Task: estimate the ML model of the study of a defect (r2SCAN+rVV10, against HSE06's band edges) result for a H_i center in rhombohedral InDy2TlSe4 (R-3m) (remark: further charges may be stable).
Answer: defect's formation energy in mid-gap, under the growth that favours it 1.1 eV